- Y2SiO5(001)/Cu(001) interface: ML-r2SCAN+rVV10 with HSE06 band edges n-SBH 3.2 eV
- Ti2N(110)/Pd(111) interface: ML-r2SCAN+rVV10 (remark: this method failed a lab check) work of separation 4.4 J/m^2
- CsAs4F13 (space group I-4): ML-DFT-r2SCAN heat of formation -2.4 eV/atom
- La14Zn11As2Se29 (space group I41/amd): ML-r2SCAN+rVV10 (remark: without LO-TO splitting) highest-frequency Γ mode without LO–TO splitting 260 1/cm
- bcc molybdenum, Te at infinite dilution: ML-DFT-r2SCAN solution energy E_sol (elemental solute reference) 1.6 eV
- double perovskite Sr2LuSbO6 (space group P21/c): ML-DFT-r2SCAN static relative permittivity 17
- C3H8MnN2O6 (space group Pna21): ML-r2SCAN+U (remark: without LO-TO splitting) highest-frequency Γ mode without LO–TO splitting 3553 1/cm
- Sr2ThIr8PbGe6Sn2 (space group P4/mmm): ML-DFT-PBEsol predicted electronic band gap 0.0 eV
- Mo3Pd2N (space group P4132), (210) surface: ML-DFT-r2SCAN workfunction 4.3 eV
- β-Al0.5In0.25Ga1.25O3/β-(Al0.625Ga0.375)2O3 heterostructure, coherently strained to (−201)-oriented β-Ga2O3: an ML model of a dielectric-dependent hybrid + spin-orbit coupling (remark: this method failed a lab check) band offset VBM(β-Al0.5In0.25Ga1.25O3) − VBM(β-Al1.25Ga0.75O3) 0.4 eV
- Sr5Ge2N6 (space group C2/c), Nb on Ge's site: an ML model of the study of a defect (r2SCAN, against HSE06's band edges, with one trapped carrier's self-interaction removed) (remark: further charges may be stable) defect formation energy (DFE) with E_F at the center of the band gap, under defect-favoring growth conditions 0.4 eV
- RuSi (space group P213): ML-DFT-r2SCAN heat of formation -0.7 eV/atom
- Ba2Nb5O9 (space group P4/mmm), (103) facet: ML-DFT-r2SCAN surface energy 1.5 J/m^2
- tetragonal V3B2(100) grown on orthorhombic Ag3Sn(100): ML-r2SCAN+rVV10 (remark: this method failed a lab check) work of separation 3.0 J/m^2
- BaHfAsPO8 (space group P-1), (02-1) facet, from the bulk band edges: ML-DFT-HSE06 ionization potential 8.7 eV
- RuO2(110)/Pt(111) interface: ML-r2SCAN+rVV10 (remark: this method failed a lab check) work of separation 1.8 J/m^2
- amorphous Te0.65Sc0.35O1.825: ML-DFT-r2SCAN (remark: a learned potential made the glass) ΔE_form -2.0 eV/atom
- In0.625Al0.25Ga0.125As/In0.75Ga0.25As0.9375P0.0625 heterostructure, coherently strained to (001)-oriented Al0.75Ga0.25Sb: ML-HSE06 + spin-orbit coupling (remark: this method failed a lab check) band offset VBM(In0.625Al0.25Ga0.125As) − VBM(In0.75Ga0.25As0.9375P0.0625) -0.1 eV
- MgSc3N4 (space group C2/m), neutral V(N), N-rich: ML-DFT-r2SCAN E_form -0.2 eV
- Lu2SnO4 (space group P212121): ML-DFT-r2SCAN static relative permittivity 19
- Ga8Mo22W64Zr6 glass: ML-DFT-r2SCAN (remark: a learned potential made the glass; the modulus is about 15% above a fully relaxed glass's) Young's modulus E 190 GPa
- In4Si (space group I4/m): ML-r2SCAN, quasi-harmonic to first order α_V/3 at 300 K (r2SCAN) 26 ppm/K
- BaTiO3/CaZrO3 heterostructure, coherently strained to (001)-oriented K0.5Na0.5Ta0.75Nb0.25O3: an ML model of a dielectric-dependent hybrid + spin-orbit coupling (remark: this method failed a lab check) band offset CBM(CaZrO3) − CBM(BaTiO3) 2.3 eV
- Ni2B(101)/Fe(110) interface: ML-r2SCAN+rVV10 (remark: this method failed a lab check) work of separation 4.7 J/m^2